Approximate values from a learned model for known or invented materials

Within ML-r2SCAN+rVV10, amorphous SiAsTe (atomic ratio Si:As:Te = 12:17:71) (remark: a learned potential made the glass) is found to have a tensile modulus of 18.1 GPa.
Within ML-r2SCAN+rVV10, amorphous Al49Cr33Hf18 oxide (remark: a learned potential made the glass) is found to have a tensile modulus of 110 GPa.
amorphous CoC (atomic ratio Co:C = 54:46, mass density 1.820 g cm⁻³) was studied in ML-r2SCAN+rVV10 (remark: a learned potential made the glass), where its tensile modulus equals 147 GPa.
Within ML-DFT-r2SCAN, amorphous FeNiB (atomic ratio Fe:Ni:B = 63:18:19) (remark: a learned potential made the glass; the modulus is about 15% above a fully relaxed glass's) is found to have a tensile modulus of 164 GPa.
amorphous Zr₁₃Ti₉.₂La₈.₅Ta₃.₄O₆₅.₈ was studied in ML-r2SCAN+rVV10 (remark: a learned potential made the glass), where its tensile modulus equals 111 GPa.
amorphous FeZrB (atomic ratio Fe:Zr:B = 60:12:28) was studied in ML-DFT-r2SCAN (remark: a learned potential made the glass; the modulus is about 15% above a fully relaxed glass's), where its tensile modulus equals 172 GPa.
Within ML-r2SCAN+rVV10, amorphous GeSeS (atomic ratio Ge:Se:S = 27:32:41) (remark: a learned potential made the glass) is found to have a tensile modulus of 12.9 GPa.
amorphous Si₁₅.₈Y₁₅.₄Ti₄.₇O₆₄.₁ was studied in ML-r2SCAN+rVV10 (remark: a learned potential made the glass), where its tensile modulus equals 94 GPa.
Within ML-r2SCAN+rVV10, amorphous VGeTe (atomic ratio V:Ge:Te = 26:13:61) (remark: a learned potential made the glass) is found to have a tensile modulus of 29.3 GPa.
Within ML-DFT-r2SCAN, amorphous B72N28 (remark: a learned potential made the glass; the modulus is about 15% above a fully relaxed glass's) is found to have a tensile modulus of 212 GPa.
Within ML-r2SCAN+rVV10, amorphous Zr₂₅Te₈.₃O₆₆.₇ (remark: a learned potential made the glass) is found to have a tensile modulus of 100 GPa.
Within ML-r2SCAN+rVV10, amorphous Sn₂₁Ga₆.₉W₄.₉O₆₇.₂ (remark: a learned potential made the glass) is found to have a tensile modulus of 111 GPa.